Properties predicted by machine learning for known or invented materials (not simulated directly)

Task: estimate the ML-r2SCAN+rVV10 result for BeO(11-20) [P6₃mc] on TiO₂(112) [I4₁/amd].
Answer: shortest interfacial contact distance 1.60 Å

Q: What does ML-r²SCAN give for tetragonal CrLu₂O₂ (I4/mmm)?
A: The electronic density of states at the Fermi level N(EF) is 0.167 per eV per atom.

Q: What does ML-r²SCAN give for tetragonal BiAg₇Mg₈ (P4/mmm)?
A: The ε2 at 1 eV excluding the intraband (Drude) term is 44.3.

Q: What does ML-r²SCAN give for Ca3PtP2 (Pnma)?
A: The estimated SOC-corrected minimum direct gap is 0.22 eV.

Q: What does ML-r2SCAN+rVV10 give for triclinic CuCaBaTe₃ (P1)?
A: The ε2 at 0.75 eV excluding the intraband (Drude) term is 9.6.

Task: estimate the ML-r²SCAN result for Ca3BN3 (P4/mmm).
Answer: band-gap shift per unit pressure 4 meV/GPa

Q: What does ML-HSE06 give for monoclinic PdMn₂S₆ (C2/m)?
A: The αe is 34.7 Å³ per formula unit.

Task: estimate the ML-r2SCAN+rVV10 result for tetragonal MgCaSb₂ (P4/nmm).
Answer: λ_dip (reflectance) 655 nm